Provenance: each value below was estimated by a machine-learned model emulating the named method, and none was calculated or measured. Some random noise has been added.

The table lists the estimated r²SCAN+rVV10 relaxed film-substrate work of separation for an overlayer of cobalt aluminide (110) on titanium dioxide (101) (rutile structure) with 5.0 atoms of hydrogen per square nanometre at the buried interface (remark: this method failed a lab check: a work of adhesion's change between two substrates) as 1.1 J m⁻².
Our estimated r2SCAN estimate of the relaxed work of separation (impurity left on the energetically preferred surface) for the rhodium(111)/titanium monosilicide (110) (FeB structure) interface with 9.0 atoms of titanium per square nanometre (remark: not checked against measurements) is 2.92 J m⁻².
Turning to Nb on Si's site next to interstitial Hf in diamond cubic Si (Fd-3m), the estimated HSE06 E_bind (positive = bound) for neutral defects amounts to 1.74 eV.
For Na on Cu's site next to interstitial Nb in Cu2O (Pn-3m), estimated HSE06 gives the association energy (energy released on pairing) for neutral defects as 0.91 eV.
Our estimated HSE06 estimate of the binding energy (positive if they attract) (between neutral defects) for the (Cd_La–Pt_La) defect complex in rhombohedral LAO (#167) is 0.43 eV.
